Surrogate-model predictions

When Ni3Ir2 (Cmcm) is calculated with ML-r2SCAN meta-GGA, the interband ε2 (3 eV) is 16.3. When hexagonal Ni$_{2}$GaC (P6$_{3}$/mmc) is calculated with ML-r2SCAN meta-GGA, the interband ε2 (3 eV) is 12.8. We ran ML-r2SCAN meta-GGA on MnPtRh2 (I4/mmm) and found that its interband ε2 (3 eV) is 18.0. When Ca2NiIrZn (Imm2) is calculated with ML-r2SCAN meta-GGA, the interband ε2 (3 eV) is 11.0. When orthorhombic Mg$_{7}$In$_{3}$Si (Pmma) is calculated with ML-r2SCAN meta-GGA, the interband ε2 (3 eV) is 9.1. When Ba2Sr4Zn3In12Ga9 (P-4m2) is calculated with ML-r2SCAN meta-GGA, the interband ε2 (3 eV) is 15.3. When YCuNiSbAs (Amm2) is calculated with ML-r2SCAN meta-GGA, the interband ε2 (3 eV) is 12.5. When tetragonal TaZnAl$_{2}$ (I4/mmm) is calculated with ML-r2SCAN meta-GGA, the interband ε2 (3 eV) is 20.3. We ran ML-r2SCAN meta-GGA on cubic TiFeAu (Fm$\bar{3}$m) and found that its interband ε2 (3 eV) is 16.4. When tetragonal Sc$_{4}$MgCu$_{5}$ (P4/mmm) is calculated with ML-r2SCAN meta-GGA, the interband ε2 (3 eV) is 7.67. We ran ML-r2SCAN meta-GGA on BaSrPd4 (F-43m) and found that its interband ε2 (3 eV) is 11.6. When triclinic Ti$_{4}$Ta$_{2}$Hf (P$\bar{1}$) is calculated with ML-r2SCAN meta-GGA, the interband ε2 (3 eV) is 16.3. When SmRhSn (Pnma) is calculated with ML-r2SCAN meta-GGA, the interband ε2 (3 eV) is 12.8. We ran ML-r2SCAN meta-GGA on TaPd3Au4 (P4mm) and found that its interband ε2 (3 eV) is 13.9. We ran ML-r2SCAN meta-GGA on YTe3Cu12 (P4/mmm) and found that its interband ε2 (3 eV) is 11.7. We ran ML-r2SCAN meta-GGA on orthorhombic TiGa$_{6}$Al (Amm2) and found that its interband ε2 (3 eV) is 25.3. When orthorhombic ordered LaGa$_{1.5}$Al$_{0.5}$ (Fmmm) is calculated with ML-r2SCAN meta-GGA, the interband ε2 (3 eV) is 14.2. We ran ML-r2SCAN+rVV10 on orthorhombic SrAgAs$_{2}$ (Cmcm) and found that its interband ε2 (3 eV) is 7.9. When rhombohedral LaCu$_{2}$Ag (R$\bar{3}$m) is calculated with ML-r2SCAN meta-GGA, the interband ε2 (3 eV) is 9.0. When tetragonal Ta$_{2}$Pd$_{9}$Au (P4/mmm) is calculated with ML-r2SCAN meta-GGA, the interband ε2 (3 eV) is 22.1. We ran ML-r2SCAN meta-GGA on cubic YAlCu$_{4}$ (F$\bar{4}$3m) and found that its interband ε2 (3 eV) is 11.8. We ran ML-r2SCAN meta-GGA on La3Cu3Al (Pm) and found that its interband ε2 (3 eV) is 8.9. When monoclinic Y$_{4}$InPt$_{5}$ (C2/m) is calculated with ML-r2SCAN meta-GGA, the interband ε2 (3 eV) is 11.2. We ran ML-r2SCAN meta-GGA on hexagonal ZnInTi$_{5}$ (P6/m) and found that its interband ε2 (3 eV) is 14.0. When cubic Pt$_{2}$Bi (Fd$\bar{3}$m) is calculated with ML-r2SCAN meta-GGA, the interband ε2 (3 eV) is 19.4. When Hf2TiIn9 (P4/mmm) is calculated with ML-r2SCAN meta-GGA, the interband ε2 (3 eV) is 17.3. When tetragonal NbRh$_{4}$CoIn$_{2}$ (P4/mmm) is calculated with ML-r2SCAN meta-GGA, the interband ε2 (3 eV) is 22.1. When Nb4Al17Ga12Pt18Au3 (P1) is calculated with ML-r2SCAN meta-GGA, the interband ε2 (3 eV) is 13.8. We ran ML-r2SCAN meta-GGA on Pd7Cu2Au3 (Fmmm) and found that its interband ε2 (3 eV) is 10.1. When cubic VMnHfSi (F$\bar{4}$3m) is calculated with ML-r2SCAN meta-GGA, the interband ε2 (3 eV) is 24.0. We ran ML-r2SCAN meta-GGA on hexagonal ZrBe$_{2}$ (P6$_{3}$/mmc) and found that its interband ε2 (3 eV) is 12.4. We ran ML-r2SCAN meta-GGA on monoclinic Sr$_{3}$Pt$_{7}$Ge$_{4}$ (C2/m) and found that its interband ε2 (3 eV) is 11.7.